Estimates, from a fitted model

For each compound: ML-estimated elastic constant C33 [GPa]; ML-estimated Young modulus [GPa]
Dy6MgS10 | 127 94
InTe2 | 43.4 34.8
Zr0.8Ce0.2O2 | 275 210
NaAl6 | 117 67
Ca5Sb3O12F | 209 127
Ru4Si (P4/nmm) | 441 314
RbBiF4 | 55 48.0
Te0.9O0.1 | 67 39.7